Estimates, from a fitted model

compound | ML-estimated forbidden gap [electronvolts]
zirconium selenide Zr0.15Se0.85: 0.70
cesium lithium titanium sulfide Cs2Li2TiS4: 3.1
GaGe3NaS8: 3.1
GeH2O3: 5.5
potassium dysprosium oxide KDyO2: 5.7
holmium iron selenide Ho3Fe5Se12 [Ia-3d]: 0.35
LiO12Sb4Ta3: 3.4
Sr3AlN3: 1.7